Neural-network predictions for possibly hypothetical materials (not calculations)

We ran ML-revTPSS on Ca3Pb3S5Se5 in C2/c, No. 15 and found that its predicted electronic band gap is 0.73 eV.

We ran ML-DFT-r2SCAN on Ag2La2Sr in P4/mbm, No. 127 and found that its predicted electronic band gap is 0.00 eV.

We ran ML-DFT-r2SCAN on As6Ce2Sr3Zr in C2/m, No. 12 and found that its predicted electronic band gap is 0.54 eV.

We ran ML-DFT-r2SCAN on ScSb21Te6Pb3O45 in P21 and found that its predicted electronic band gap is 2.41 eV.

When Ba3Mn2S12SnZr2 in Cmc21, No. 36 is calculated with ML-r2SCAN+rVV10, the predicted electronic band gap is 0.23 eV.

When HgPo10Si8Te4Zn4Zr2 in C2/m, No. 12 is calculated with ML-DFT-r2SCAN, the predicted electronic band gap is 0.00 eV.

We ran ML-r2SCAN+rVV10 on Ag6Li3NbS12Ta2 in I-4, No. 82 and found that its predicted electronic band gap is 1.61 eV.

We ran ML-DFT-r2SCAN on Hf4NaP7U2 in P3m1, No. 156 and found that its predicted electronic band gap is 0.00 eV.